Machine-learning estimates, not calculations

{"formula": "ThIr5(0001)/LaRu2(111) junction", "xc": "ML-r²SCAN+rVV10", "work of separation [J/m²]": 4.61}
{"formula": "Ta(110)/YbPd(110) junction", "xc": "ML-r²SCAN+rVV10", "work of separation [J/m²]": 3.36}
{"formula": "GeSe(100)/RbHoO2(10-14) junction", "xc": "ML-r²SCAN+rVV10", "work of separation [J/m²]": 0.51}
{"formula": "RbLuS2(0001)/ZnSe(111)B junction", "xc": "ML-r²SCAN+rVV10", "work of separation [J/m²]": 0.83}